ML-r2SCAN+U predicts that MgMnSiO₅ (space group P-1) (remark: without LO-TO splitting) has a highest phonon wavenumber at q = 0 (without LO–TO splitting) of 998 cm-1.

ML-r2SCAN+U+rVV10 predicts that K₃Ti₂Br₉ (space group Cmc2₁) (remark: without LO-TO splitting) has a highest phonon wavenumber at q = 0 (without LO–TO splitting) of 283 cm-1.

ML-r2SCANh gives HfMoO₅ (space group Pnma) (remark: without LO-TO splitting) a highest phonon wavenumber at q = 0 (without LO–TO splitting) of 1043 cm-1.

ML-r²SCAN predicts that SrThO3 (space group Pmmm) (remark: without LO-TO splitting) has a highest phonon wavenumber at q = 0 (without LO–TO splitting) of 597 cm-1.

ML-r2SCAN+rVV10 gives CsYCdSe₃ (space group Cmcm) (remark: without LO-TO splitting) a highest phonon wavenumber at q = 0 (without LO–TO splitting) of 219 cm-1.

ML-r2SCANh predicts that Ca₃Al₃SbGe₂O₁₄ (space group P321) (remark: without LO-TO splitting) has a highest phonon wavenumber at q = 0 (without LO–TO splitting) of 904 cm-1.

ML-r²SCAN predicts that Hg₂Mo₂O₇ (space group P-1) (remark: without LO-TO splitting) has a highest phonon wavenumber at q = 0 (without LO–TO splitting) of 952 cm-1.

ML-r2SCAN+rVV10 predicts that silver gallium telluride (AgGaTe₂) (space group P-4m2) (remark: without LO-TO splitting) has a highest phonon wavenumber at q = 0 (without LO–TO splitting) of 212 cm-1.